Calculated results with some random noise added

With approximate HSE06, we obtain for the nearest-neighbour pair of substitutional La on the Hf site and Ta substituting for Hf in polar orthorhombic HfO2 (Pca21) a +1/0 charge-state transition energy above the VBM of 0.44 eV. With approximate HSE06, we obtain for the nearest-neighbour pair of the Ga_Hf substitutional defect and Y substituting for Hf in Hf0.5Zr0.5O2 in hafnia's polar orthorhombic form, with Hf and Zr in alternate (001) planes a transition level above valence band (-1/-2) of 1.38 eV. Calculations on B on Al's site next to S on N's site in wurtzite AlN (P63mc) with approximate HSE06 yield a ε(+1/-1) referenced to the valence band edge of 4.91 eV.